# Estimates from a network trained on simulations for possibly hypothetical materials (not calculations)

| compound | symmetry | case | theory | remark | result |
|---|---|---|---|---|---|
| monoclinic Hf₄BeZn₇GeSe₁₇ | No. 9 | - | ML-r²SCAN | - | total (electronic + ionic) dielectric constant 15.3 |
| β-Ga₂O₃(-201)–VNi₃ interface | - | - | ML-r²SCAN | - | specific interfacial energy 0.94 J/m² |
| triclinic Ba₆LaBAs₂O₆ | No. 1 | T = 300 K | ML-r²SCAN | - | lattice contribution to thermal conductivity in the isotopically pure limit 1.05 W m⁻¹ K⁻¹ |
| Li6MoN4 | P42/nmc | (101) surface | ML-r²SCAN | - | ionization energy 3.91 eV |
| monoclinic erbium aluminate | No. 15 | - | ML-r²SCAN | without LO-TO splitting | ω_max(Γ) 878 cm^-1 |
| Na2PtC2 | P4122 | - | ML-r²SCAN | - | G 30.0 GPa |
| Ni2InAlO5 | C2 | - | ML-r2SCAN+U | - | B0 183 GPa |
| cubic Ca₂MgIn | No. 225 | - | ML-r²SCAN | - | unscreened plasma frequency 4.63 eV |
| monoclinic ordered Sc₀.₁₂₅Al₀.₈₇₅N | No. 6 | - | ML-r²SCAN | - | B0 201 GPa |
| AlN/In₀.₃₁₂₅Al₀.₄₃₇₅Ga₀.₂₅N heterostructure, (0001) orientation, at the in-plane lattice constant of ZnO | - | - | ML-HSE06 + SOC | this method failed a lab check | conduction band offset (second layer relative to the first layer) -1.58 eV |
| trigonal HfTiSbAs | No. 164 | - | ML-r²SCAN | - | predicted band gap 0.00 eV |
| BaZrₓTi₁₋ₓO₃ (x = 0.5)/SrZrₓSn₁₋ₓO₃ (x = 0.25) heterostructure, (001) orientation, at the in-plane lattice constant of Ba₀.₅Ca₀.₅Hf₀.₅Ti₀.₅O₃ | - | - | an ML model of a dielectric-dependent hybrid + SOC | this method failed a lab check | valence band offset (first layer relative to the second layer) 0.60 eV |
| K9Gd2Ga12TeH49 | Pnma | - | ML-r2SCAN and HSE06 | - | total (electronic + ionic) dielectric constant 7.7 |
| 2L-SnH | - | - | ML-r2SCAN+rVV10 | this method failed a lab check | separation energy per unit area 0.279 J/m² |
| orthorhombic Sc₃Ti₁₃Zn₁₅Rh₂ | No. 63 | - | ML-r²SCAN | - | heat of formation -0.34 eV/atom |
| O23H18Co2N12 | P1 | - | ML-r2SCAN+rVV10 | - | heat of formation -0.58 eV/atom |